Machine-learning estimates for real and hypothetical materials (not simulated directly)

Calculations on calcium indate (Pnma) with ML-r2SCAN+rVV10 yield a static dielectric constant of 16.9.
With ML-r2SCAN+rVV10, we obtain for amorphous Nb0.65Ge0.2Se0.15 (remark: a learned potential made the glass) a density of 7.54 g/cm³.
With ML-DD-r2SCANH with spin-orbit coupling, we obtain for germanium(IV) nitride (Cm) a predicted band gap of 4.00 eV.
With ML-r2SCAN with HSE06's shift, we obtain for amorphous Sb0.04Te0.23S0.73 (remark: a learned potential made the glass; this method failed a lab check) a predicted Tauc gap of 1.18 eV.
Calculations on Be2Se3Zn (Cmc2_1) with ML-r2SCAN yield an electronic permittivity by r2SCAN of 5.82.
With ML-r2SCAN+rVV10, we obtain for As2GeIrOsSe (Pm) an electron effective mass of 0.91 electron masses.
Calculations on the (-112) B2Se13 surface (P-1) with ML-RPBE yield an adsorption energy of S by RPBE of 0.58 eV.
With ML-r2SCAN, we obtain for Nb5Rh6Sn (Cmmm) a formation energy of -0.46 eV per atom.
With ML-RPBE, we obtain for the (21-31) surface of V2AlC (R-3m) an adsorption energy of H by RPBE of -0.68 eV.
Calculations on a F interstitial in indium(I) iodide (Cmcm) with an ML model of the study of a defect (r2SCAN, against HSE06's band edges) (remark: further charges may be stable) yield a defect's formation energy in mid-gap, under the growth that favours it of 0.67 eV.
With ML-r2SCAN+rVV10, we obtain for amorphous Sb0.16Se0.65S0.19 (remark: a learned potential made the glass) a formation energy of 0.01 eV/atom.
With ML-HSE06, on the structure from r2SCAN, we obtain for GeN (Pnnm) an electronic permittivity in HSE06 of 6.12.
With ML-r2SCAN, we obtain for Ga and Sn on each other's sites in GaSnP3 (Pnma) (charge: 0) an energy to exchange two nearby atoms of 0.90 eV.
With ML-r2SCAN, we obtain for SeAgBi (Cm) a bulk modulus of 36.6 GPa.
Calculations on Si on the vanadium site in K3O3SV (P2_1/m) (defect formation energy minimized over growth conditions) with ML-r2SCAN with HSE06 band edges (remark: further charges may be stable) yield a formation energy with Fermi level in mid gap of 0.68 eV.
With ML-HSE06, we obtain for a H interstitial in O9V2Zn4 (P2_1) (remark: further charges may be stable) a transition level above valence band (+1/0) of 2.62 eV.
Calculations on the (112) AgS2ScSeSn surface (Cmcm) with ML-RPBE yield an adsorption energy of N by RPBE of 1.68 eV.
With ML-r2SCAN, we obtain for In2Te (P-3m1) a phonon-limited resistivity at 300 K of 31.3 μΩ cm.
Calculations on Be vacancy in BeGeN2 (I-42d) (in the growth that favours it most) with ML-r2SCAN with HSE06 band edges (remark: further charges may be stable) yield a formation energy with Fermi level in mid gap of 4.44 eV.
Calculations on a neutral N vacancy defect in CN2Ti3 (P-3m1) (N-rich) with ML-r2SCAN yield a formation energy of 2.93 eV.
Calculations on the ZnCdSe (Zn content 25%)/CdMgTe (Cd content 12.5%) heterojunction on CdTe(001) with ML-HSE06 + SOC (remark: this method failed a lab check) yield an electron barrier from the first layer into the second of 1.48 eV.
Calculations on a bilayer of Mo6AgTe6 with ML-r2SCAN+rVV10 (remark: this method failed a lab check) yield a work of separation of 0.348 J/m².
With ML-PBEsol+U, we obtain for tetragonal strontium nickel molybdate (remark: without LO-TO splitting) a highest zone-center phonon of 803 cm⁻¹.
With ML-r2SCAN, we obtain for amorphous Ta0.86P0.14 (remark: a learned potential made the glass) a density of 15.16 g/cm³.